Machine-learning estimates, not calculations

## monoclinic zirconia, Ba-La pair (Ba_Zr–La_Zr)
ML-estimated HSE06 results
pair binding energy (E_F at midgap, positive means attraction): -0.09 eV

## baddeleyite-type hafnium oxide, Br-I pair (Br_O–I_O)
surrogate HSE06 results
pair binding energy ((Br_O-I_O)•••••••• from Br_O••• + I_O•••••, positive means attraction): -1.49 eV

## zinc-blende GaAs (space group F-43m), Ga on As's site next to La on Ga's site
surrogate HSE06 results
pair binding energy ((Ga_As-La_Ga)• from Ga_As• + La_Ga×, positive means attraction): 0.48 eV

## low quartz (silica), vacancy-K pair (V_Si–Kᵢ)
surrogate HSE06 results
pair binding energy ((V_Si-Kᵢ)′′′ from V_Si′′′′ + Kᵢ•, positive means attraction): 5.21 eV

## diamond-cubic Ge (space group Fd-3m), Be on Ge's site next to interstitial Be
ML-estimated HSE06 results
pair binding energy ((Be_Ge-Beᵢ)× from Be_Ge′′ + Beᵢ••, positive means attraction): 1.66 eV

## rhombohedral lanthanum aluminate, Li-N pair (Liᵢ–Nᵢ)
ML-predicted HSE06 results
pair binding energy ((Liᵢ-Nᵢ)× from Liᵢ• + Nᵢ′, positive means attraction): 0.55 eV

## diamond cubic silicon (space group Fd3̄m), Fe-O pair (Feᵢ–Oᵢ)
ML-predicted HSE06 results
pair binding energy (E_F at the VBM, positive means attraction): 0.44 eV

## zinc-blende SiGe (space group F4̄3m), Ca-Mn pair (Ca_Si–Mnᵢ), ordered alloy structure
ML-predicted HSE06 results
pair binding energy ((Ca_Si-Mnᵢ)× from Ca_Si′ + Mnᵢ•, positive means attraction): 1.37 eV

## rutile titanium dioxide (space group P4₂/mnm), Mg-F pair (Mg_Ti–Fᵢ)
surrogate HSE06 results
pair binding energy (E_F at midgap, positive means attraction): 0.1 eV

## HZO (space group Pc), C-Sb pair (C_O–Sb_Hf), ordered alloy structure
ML-predicted HSE06 results
pair binding energy (neutral pair from neutral constituents, positive means attraction): 2.47 eV

## α-gallium nitride, Fe-Zr pair (Fe_Ga–Zr_Ga)
ML-predicted HSE06 results
pair binding energy ((Fe_Ga-Zr_Ga)• from Fe_Ga× + Zr_Ga•, positive means attraction): 0.09 eV

## 3C-silicon carbide, Cl-Cl pair (Cl_C–Clᵢ)
estimated HSE06 results
pair binding energy ((Cl_C-Clᵢ)•••• from Cl_C••• + Clᵢ•, positive means attraction): -1.25 eV